Machine-learning estimates, not calculations

Compound & Space group & System & Theory & Remark & Result \\
\hline
zincite (ZnO) & - & complex formed by a substitutional Li impurity at the Zn site and an interstitial Co atom & ML-estimated hybrid DFT (HSE06) & shallow levels aren't counted & transition level above valence band (+2/+1) 0.97 eV \\
2H-MoS2 & P63/mmc & Ta on Mo's site next to Zr on Mo's site & surrogate hybrid DFT (HSE06) & shallow levels aren't counted & transition level above valence band (-2/-3) 0.6 eV \\
wurtzite GaN & P63mc & P on Ga's site next to a vacancy of N & ML-hybrid DFT (HSE06) & - & binding energy (positive if they attract) (P_Ga(0) + v_N(-1) → P_Ga–v_N(-1)) 2.03 eV \\
MgO & Fm-3m & complex formed by a substitutional Be impurity at the Mg site and a substitutional Te impurity at the O site & ML-estimated hybrid DFT (HSE06) & - & binding energy (positive if they attract) (Fermi level at mid-gap) 1.5 eV \\
sinoite (Si2N2O) & - & complex formed by a substitutional Ga impurity at the Si site and a substitutional P impurity at the O site & ML-estimated hybrid DFT (HSE06) & - & binding energy (positive if they attract) (Ga_Si(-1) + P_O(0) → Ga_Si–P_O(-1)) 0.18 eV \\
Y3Al5O12 & Ia-3d & S migration by the interstitial mechanism, garnet, charge +2 & ML-DFT (r2SCAN) & - & migration barrier 1.23 eV \\
hexagonal La2O3 & P-3m1 & complex formed by a substitutional Nb impurity at the La site and a substitutional Y impurity at the La site & ML-predicted hybrid DFT (HSE06) & - & binding energy (positive if they attract) (Fermi level at mid-gap) 0.25 eV \\
HfZrO4 & Pc & complex formed by a substitutional Sc impurity at the Hf site and an interstitial Cr atom, modeled as an ordered alloy & surrogate hybrid DFT (HSE06) & shallow levels aren't counted & transition level above valence band (-2/-3) 5.35 eV \\
zincblende BAs & - & complex formed by a substitutional C impurity at the B site and a substitutional N impurity at the As site & surrogate hybrid DFT (HSE06) & shallow levels aren't counted & transition level above valence band (+1/0) 0.42 eV \\
tungstenite (WS2) & P6_3/mmc & complex formed by a substitutional N impurity at the S site and an interstitial Li atom & ML-predicted hybrid DFT (HSE06) & - & binding energy (positive if they attract) (N_S(-1) + Li_i(+1) → N_S–Li_i(0)) 0.92 eV \\
Ge & Fd-3m & Ge-vacancy-assisted migration of Ge-site C, diamond-cubic, +2 charge state & surrogate DFT (r2SCAN) & - & migration barrier 2.2 eV \\
GaP & F-43m & Ga-vacancy-assisted migration of Ga-site Na, zinc-blende, -5 charge state & estimated DFT (r2SCAN) & - & migration barrier 2.18 eV \\
diamond cubic Si & - & complex formed by substitutional F and an interstitial Fe atom & estimated hybrid DFT (HSE06) & - & binding energy (positive if they attract) (F_Si(+1) + Fe_i(+1) → F_Si–Fe_i(+2)) 0.79 eV \\
beta-Si3N4 & - & complex formed by a substitutional Be impurity at the Si site and a substitutional C impurity at the Si site & estimated hybrid DFT (HSE06) & - & binding energy (positive if they attract) (Be_Si(-1) + C_Si(0) → Be_Si–C_Si(-1)) 0.92 eV \\
C & Fd-3m & C-vacancy-assisted migration of C-site Ba, diamond-cubic, +2 charge state & ML-DFT (r2SCAN) & - & migration barrier 8.93 eV \\
SiC & P6_3mc & vanadium interstitial migration, 4H, -1 charge state & ML-estimated DFT (r2SCAN) & - & migration barrier 2.74 eV \\
alpha-Al2O3 & R-3c & C on Al's site next to Na on Al's site & estimated hybrid DFT (HSE06) & shallow levels aren't counted & transition level above valence band (+1/0) 1.13 eV \\
BeO & P6_3mc & P interstitial migration, wurtzite, +1 charge state & ML-DFT (r2SCAN) & - & migration barrier 1.62 eV \\
h-BN & - & complex formed by a substitutional C impurity at the B site and a substitutional La impurity at the B site & ML-predicted hybrid DFT (HSE06) & - & binding energy (positive if they attract) (C_B(+1) + La_B(+1) → C_B–La_B(+2)) 0.24 eV \\
cubic ZnS & - & complex formed by a substitutional Al impurity at the Zn site and a substitutional As impurity at the Zn site & ML-estimated hybrid DFT (HSE06) & - & binding energy (positive if they attract) (Al_Zn(+1) + As_Zn(+1) → Al_Zn–As_Zn(+2)) -0.26 eV \\
LiTaO3 & R3c & Sn interstitial migration, rhombohedral, neutral & surrogate hybrid DFT (HSE06) & - & migration barrier 0.92 eV \\
ZB InP & - & complex formed by a substitutional Y impurity at the In site and an interstitial Co atom & surrogate hybrid DFT (HSE06) & - & binding energy (positive if they attract) (Y_In(0) + Co_i(+1) → Y_In–Co_i(+1)) 0.15 eV \\
sphalerite-type CdTe & - & complex formed by a substitutional P impurity at the Te site and a substitutional Ti impurity at the Cd site & ML-hybrid DFT (HSE06) & - & binding energy (positive if they attract) (P_Te(-1) + Ti_Cd(+2) → P_Te–Ti_Cd(+1)) 0.82 eV \\
baddeleyite-type HfO2 & - & complex formed by a substitutional In impurity at the Hf site and an interstitial Ni atom & estimated hybrid DFT (HSE06) & - & binding energy (positive if they attract) (Fermi level at mid-gap) 0.56 eV \\